{"formula": "amorphous tantalum lutetium aluminum phosphorus oxide (Ta0.55Lu0.23Al0.14P0.08O2.13)", "xc": "ML-r2SCAN+rVV10", "remark": "a learned potential made the glass", "formation energy E_f [eV per atom]": -3.17}
{"formula": "amorphous B86Ga14 oxide", "xc": "ML-r2SCAN+rVV10", "remark": "a learned potential made the glass", "formation energy E_f [eV per atom]": -2.46}
{"formula": "amorphous O48Si42N10 at 2.852 g/cm³", "xc": "ML-r2SCAN+rVV10", "remark": "a learned potential made the glass", "formation energy E_f [eV per atom]": -1.92}
{"formula": "amorphous (In0.53B0.47)2O3", "xc": "ML-r2SCAN+rVV10", "remark": "a learned potential made the glass", "formation energy E_f [eV per atom]": -2.16}